Task: estimate the ML-RPBE result for the (11-20) surface of LaAlO3 [R3c].
Answer: adsorption energy of N by RPBE 2.11 eV

Q: What does ML-BEEF-vdW, on RPBE's structures give for the (10-10) surface of PdCrIrO6 [P-31c]?
A: The adsorption energy of O by BEEF-vdW is 1.99 eV.